Machine-learning estimates, not calculations

When I-42d CdSnAs2(110) on Fm-3m NaH(100) is calculated with ML-r2SCAN+rVV10, the work of separation per unit area is 0.3 J/m^2.
We ran ML-r2SCAN+rVV10 on the YSi (001)/Sn (100) interface and found that its work of separation per unit area is 1.5 J/m^2.
When the In (110)/TmIn3 (111) interface is calculated with ML-r2SCAN+rVV10, the work of separation per unit area is 1.3 J/m^2.
When Be (0001) in contact with rutile-type SnO2 (101) is calculated with ML-r2SCAN+rVV10 (remark: this method failed a lab check: a work of adhesion's change between two substrates), the interface separation energy is 2.8 J/m^2.
When the CsAu (110)/MgV2O6 (001) interface is calculated with ML-r2SCAN+rVV10, the work of separation per unit area is 0.4 J/m^2.
We ran ML-r2SCAN+rVV10 on Cmcm TiSi2(010) on Cmme Pb2OClF(010) (remark: this method failed a lab check: work of separation) and found that its work of separation per unit area is 0.6 J/m^2.
We ran ML-r2SCAN+rVV10 on Tl (0001) in contact with lithiophosphate-type Li3PO4 (010) (remark: this method failed a lab check: a work of adhesion's change between two substrates) and found that its interface separation energy is 0.4 J/m^2.
We ran ML-r2SCAN+rVV10 on Rh (001) in contact with Ti-terminated 211 MAX-type Ti2AlN (0001) (remark: this method has passed no lab check, and failed one on pairs that react) and found that its interface separation energy is 6.8 J/m^2.